Estimates for ideal, clean interfaces

1. MnIr(110) [P4/mmm]/Zr₅Te₆(101̄0) [P3̄m1] junction: ML-r²SCAN+rVV10 work of separation 2.59 J/m²
2. P-62m TaN(11-20) on R-3m CuRhO2(01-12): ML-r²SCAN+rVV10 (remark: this method failed a lab check: work of separation) work of separation 2.45 J/m²
3. Ba₄Ta₂O₉(0001) [P6₃/m]/CaSnO₃(011̄2) [R3̄] junction: ML-r²SCAN+rVV10 work of separation 1.05 J/m²
4. V₂GaC(0001) [P6₃/mmc]/BaTiO₃(100) [Amm2] junction: ML-r²SCAN+rVV10 (remark: this method failed a lab check: work of separation) work of separation 3.09 J/m²
5. Mo₅Ge₃(110) [I4/mcm]/BiTi₈O₇(010) [Cmmm] junction: ML-r²SCAN+rVV10 work of separation 2.3 J/m²
6. NiAs(101̄1) [P6₃/mmc]/Y₅Si₃(101̄0) [P6₃/mcm] junction: ML-r²SCAN+rVV10 work of separation 3.3 J/m²
7. Nb₂AlC(0001) [P6₃/mmc]/BeO(0001)B [P6₃mc] junction: ML-r²SCAN+rVV10 (remark: this method failed a lab check: work of separation) work of separation 2.26 J/m²
8. MnPd(110) [P4/mmm]/Ca₃AsN(100) [Pnma] junction: ML-r²SCAN+rVV10 (remark: this method failed a lab check: work of separation) work of separation 1.27 J/m²
9. Pt(100) [Fm3̄m]/TiSi(210) [Pnma] junction: ML-r²SCAN+rVV10 work of separation 4.85 J/m²
10. SrO₂(001) [I4/mmm]/BaSrTi₂O₆(110) [I4mm] [perovskite (100)] junction: ML-r²SCAN+rVV10 work of separation 0.61 J/m²
11. Pt(100) [Fm3̄m]/IrSi(101) [Pnma] junction: ML-r²SCAN+rVV10 work of separation 4.37 J/m²
12. Cr₂AlC(101̄0) [P6₃/mmc]/CrSb(101̄0) [P6₃/mmc] junction: ML-r²SCAN+rVV10 work of separation 1.35 J/m²